The ML-estimated band gap of KI3 (Pnma, No. 62) has a value of 1.33 electronvolts.

The ML-estimated band gap of Ce6BeTe15 (Imm2, No. 44) has a value of 0.18 electronvolts.

The ML-estimated band gap of SrLa4Si4O15 has a value of 6.15 electronvolts.

The ML-estimated band gap of PtSi3P3 has a value of 1.16 electronvolts.

The ML-estimated band gap of Cs3Ce2Sb3S10 has a value of 2.05 electronvolts.

The ML-estimated band gap of Cs0.4Rb0.6SnI3 has a value of 0.86 electronvolts.

The ML-estimated band gap of Sm0.92Er0.08H3 has a value of 2.53 electronvolts.

The ML-estimated band gap of SeIrF5 has a value of 3.05 electronvolts.